Estimated by a model fitted to DFT

At the surrogate HSE06 level, the Be_Ga–Ta_Ga pair in GaAs (remark: shallow levels aren't counted) shows a transition level above valence band (+1/0) of 0.85 eV.
At the surrogate HSE06 level, the O_F–Si_Ca pair in CaF2 (Fm-3m) (remark: shallow levels aren't counted) shows a transition level above valence band (+3/+2) of 1.44 eV.
According to ML-estimated HSE06, Ag on Hf's site next to Mg on Hf's site in monoclinic HfO2 (P21/c) (remark: shallow levels aren't counted) has a transition level above valence band (-1/-2) of 1.65 eV.
At the estimated HSE06 level, the Lu_Si–P_C pair in 4H-SiC (remark: shallow levels aren't counted) shows a transition level above valence band (+1/0) of 0.54 eV.